Estimates for ideal, clean interfaces

Within ML-r2SCAN+rVV10, I41/amd Mo2N(001) on I-42d CdSiAs2(101) (remark: this method failed a lab check: work of separation) is found to have a work of separation W_sep of 1.49 J m⁻². Within ML-r2SCAN+rVV10, a ruthenium diboride (001) (Pmmn)/barium metasilicate (001) (P2_12_12_1) junction (remark: this method failed a lab check: work of separation) is found to have a work of separation W_sep of 1.91 J m⁻². Within ML-r2SCAN+rVV10, an indium monoselenide (0001) (P-6m2)/sodium sulfide (111) (Fm-3m) junction is found to have a work of separation W_sep of 0.23 J m⁻². Within ML-r2SCAN+rVV10, a ThGe(100) (Fm-3m)/dititanium nitride (210) (P4_2/mnm) junction is found to have a work of separation W_sep of 2.45 J m⁻². a silicon nitride (10-10) (P6_3/m)/thorium dioxide (110) (Fm-3m) junction was studied in ML-r2SCAN+rVV10, where its work of separation W_sep equals 2.43 J m⁻². a Ni3Sn4(001) (C2/m)/thorium monotelluride (100) (Pm-3m) junction was studied in ML-r2SCAN+rVV10, where its work of separation W_sep equals 3.19 J m⁻². Fm-3m Co2MnGe(110) on Pm-3m BaSnO3(100) was studied in ML-r2SCAN+rVV10 (remark: this method failed a lab check: work of separation), where its work of separation W_sep equals 2.2 J m⁻². a LaRh(010) (Cmcm)/MgAg(111) (Pm-3m) junction was studied in ML-r2SCAN+rVV10, where its work of separation W_sep equals 1.74 J m⁻². P6/mmm ScB2(11-20) on P42/mnm TiO2(110) was studied in ML-r2SCAN+rVV10 (remark: this method failed a lab check: work of separation), where its work of separation W_sep equals 1.99 J m⁻². an YZn(110) (Pm-3m)/gallium nitride (110) (F-43m) junction was studied in ML-r2SCAN+rVV10 (remark: this method failed a lab check: work of separation), where its work of separation W_sep equals 2.42 J m⁻². Pm-3m ErMg(111) on R-3 MnTiO3(0001) was studied in ML-r2SCAN+rVV10 (remark: this method failed a lab check: work of separation), where its work of separation W_sep equals 2.9 J m⁻². Within ML-r2SCAN+rVV10, a titanium disilicide (021) (Cmcm)/sodium chloride (110) (Fm-3m) junction (remark: this method failed a lab check: work of separation) is found to have a work of separation W_sep of 0.29 J m⁻².